ML-r²SCAN predicts that glassy Hf<sub>0.55</sub>Al<sub>0.23</sub>Zr<sub>0.22</sub>O<sub>x</sub> (remark: a learned potential made the glass) has a static dielectric constant of 18.1.